Estimates, from a fitted model

# ML-estimated heat of formation [eV/atom]; ML-estimated thermal conductivity [W/(m K)]
YbCd2 (P63/mmc): -0.35 27.7
CrPd3: -0.11 27.4
YbSF9: -2.77 1.29
ScRb2NaCl6: -2.37 1.11
Co2Ir: 0.01 66
Lu2Ag2Al: -0.37 19.3
HfAl4PbAu2: -0.40 18.9
HfPCo2 (Fm-3m, no. 225): -0.85 13.5
V2Si2O: -1.12 9.2
InCl3: -1.40 1.69
CsNdF4: -3.94 1.67
Ca3B2: -0.30 7.2
Cr2As3Se9: -0.30 1.57
ordered Cs0.5Rb0.5F: -2.88 0.89
SmCoO1.7892Se1.1928: -2.14 3.16
Li1.9AlIn0.1: -0.16 37.2
K2WBr6 (Fm-3m, no. 225): -1.26 0.79
BaAl: -0.25 6.6
Rh2WGa: -0.41 23.4
La2P2O2: -2.59 2.98
PbS2: -0.36 1.46